Machine-learning estimates, not calculations

| Formula | System | Theory | Pair binding energy at total charge -2 [eV] |
|---|---|---|---|
| polar orthorhombic HfO2 | Ca occupying one Hf site paired with one Mo atom in place of a host Hf atom at nearest-neighbour distance | ML-predicted HSE06 | 0.1 |